{"formula": "Y4ScIn2NiGe10", "sg": "Amm2", "xc": "ML-r²SCAN", "B0 [GPa]": 81}
{"formula": "tetragonal Ba4SiFeOs2O12", "sg": "P4", "xc": "ML-r²SCAN+U", "B0 [GPa]": 156}